Estimates for ideal, clean interfaces

Task: estimate the ML-r²SCAN+rVV10 result for Fm-3m TaN(100) on Fmmm Cs2P3(111) (remark: this method failed a lab check: work of separation).
Answer: work of separation 0.71 J/m²

Task: estimate the ML-r²SCAN+rVV10 result for Ag(001) bonded to CaMoO$_{4}$(001) (scheelite structure) (remark: this method failed a lab check: a work of adhesion's change between two substrates).
Answer: work of separation 0.54 J/m²

Q: What does ML-r²SCAN+rVV10 give for tetragonal FePt(101) grown on tetragonal TaAs(001)?
A: The work of separation is 4.81 J/m².

Task: estimate the ML-r²SCAN+rVV10 result for Pu2C3-type Y$_{2}$C$_{3}$(100) grown on sulvanite-type Cu$_{3}$VSe$_{4}$(100) (remark: this method failed a lab check: work of separation).
Answer: work of separation 1.88 J/m²

Q: What does ML-r²SCAN+rVV10 give for orthorhombic RuB$_{2}$(001) grown on orthorhombic SrCaSi(001) (remark: this method failed a lab check: work of separation)?
A: The work of separation is 2.38 J/m².

Q: What does ML-r²SCAN+rVV10 give for monoclinic Ni$_{3}$Sn$_{4}$(100) grown on fcc Pd(100)?
A: The work of separation is 3.49 J/m².

Task: estimate the ML-r²SCAN+rVV10 result for Cr(110) bonded to ReO$_{3}$(110) (rhenium trioxide structure) (remark: this method has passed no lab check, and failed one on pairs that react).
Answer: work of separation 2.44 J/m²

Task: estimate the ML-r²SCAN+rVV10 result for fcc Th(111) grown on cubic ScB$_{12}$(100).
Answer: work of separation 3.62 J/m²

Task: estimate the ML-r²SCAN+rVV10 result for cubic CdSe(110) grown on orthorhombic CaTiO$_{3}$(100).
Answer: work of separation 0.47 J/m²

Q: What does ML-r²SCAN+rVV10 give for β-WP$_{2}$(021) grown on hexagonal TaB$_{2}$(10-11)?
A: The work of separation is 1.57 J/m².

Task: estimate the ML-r²SCAN+rVV10 result for fcc Au(111) grown on orthorhombic Ca$_{2}$Sn(001) (remark: this method failed a lab check: work of separation).
Answer: work of separation 1.88 J/m²

Task: estimate the ML-r²SCAN+rVV10 result for Fm-3m ThO2(110) on Cmc21 Bi2GeO5(100).
Answer: work of separation 1.22 J/m²

Task: estimate the ML-r²SCAN+rVV10 result for rhombohedral ZnPtF$_{6}$(01-12) grown on orthorhombic Au$_{2}$O$_{3}$(010).
Answer: work of separation 0.72 J/m²

Task: estimate the ML-r²SCAN+rVV10 result for monoclinic CoGe(001) grown on orthorhombic CaCl$_{2}$(010) (remark: this method failed a lab check: work of separation).
Answer: work of separation 0.78 J/m²

Q: What does ML-r²SCAN+rVV10 give for hexagonal WN(10-10) grown on B2 HoMg(110)?
A: The work of separation is 3.05 J/m².

Q: What does ML-r²SCAN+rVV10 give for monoclinic MgMoO$_{4}$(110) grown on tetragonal CuInSe$_{2}$(110)?
A: The work of separation is 0.36 J/m².